Rough figures, taken from calculations and perturbed at random

Calculations on Ta interstitial migration in 3C-carborundum (charge state +1) with approximate HSE06 (remark: r2SCAN's barrier changed by -0.30 eV from the smaller supercell to the larger, so it may not be converged in the cell's size; In r2SCAN, at the lowest form, the triplet lies only +0.33 eV from the closed shell before it relaxes, and it has a path only in the smaller cell) yield a ΔEm for 3D migration of 1.88 eV.
Calculations on Sb interstitial migration in orthorhombic yttrium(III) fluoride (charge state -1) with approximate HSE06 (remark: The r2SCAN search in 64 sites also met a path whose top is at only about 0.5 eV; The lowest form's or the saddle's largest moves, in the smaller cell and then in HSE06, add up to over 0.8 Å, so HSE06's value is less sure) yield a migration energy for two-dimensional diffusion in the (0 1 0) plane of 0.5 eV.
Calculations on Mg on Al's site next to Zn on Al's site in α-Al2O3 (space group R-3c) with approximate HSE06 yield an acceptor ionization energy (0/-) of 0.99 eV.
With approximate HSE06, we obtain for a complex of H in an interstitial position and H in an interstitial position (H_{i}–H_{i}) in boron nitride (space group F-43m) an E_bind for (H_{i}–H_{i})^{0} from H_{i}^{0} + H_{i}^{0} (positive if bound) of 3.52 eV.